# Values estimated by a neural network

Li2Al4NO9 in P-31m, trigonal was studied in ML-r2SCAN meta-GGA, where its E(VB) − E(VB−1) equals 0.095 eV.
PaOCl3 in C2/m, monoclinic was studied in ML-r2SCAN+rVV10, where its E(VB) − E(VB−1) equals 0.087 eV.
Within ML-r2SCAN+rVV10, LiErCl4 in P2/c is found to have an E(VB) − E(VB−1) of 0.003 eV.
SrCaHgN2 in I4mm was studied in ML-r2SCAN meta-GGA, where its E(VB) − E(VB−1) equals 0.002 eV.
Within ML-r2SCAN+rVV10, SnSiSe3 in P2_1/c, monoclinic is found to have an E(VB) − E(VB−1) of 0.030 eV.
Within ML-r2SCAN+rVV10, Cs3Zn2SnCl9 (cesium zinc tin chloride) in Pm, monoclinic is found to have an E(VB) − E(VB−1) of 1.105 eV.
Within ML-r2SCAN meta-GGA, Y4N2TeS2 in C2/m is found to have an E(VB) − E(VB−1) of 0.785 eV.
Within ML-r2SCAN+rVV10, C16H8F6O6S2 in P-1, triclinic is found to have an E(VB) − E(VB−1) of 0.557 eV.
Within ML-r2SCAN+rVV10, MgCd2S3 (magnesium cadmium sulfide) in Imm2, orthorhombic is found to have an E(VB) − E(VB−1) of 0.006 eV.
Within ML-r2SCAN+rVV10, KNaHg2Br6 (potassium sodium mercury bromide) in R-3, rhombohedral is found to have an E(VB) − E(VB−1) of 0.003 eV.
Within ML-r2SCAN meta-GGA, SrAcTcN4 in P21/m is found to have an E(VB) − E(VB−1) of 0.008 eV.
Within ML-r2SCAN meta-GGA, KPdInO4 (potassium palladium indium oxide) in Imma, orthorhombic is found to have an E(VB) − E(VB−1) of 0.147 eV.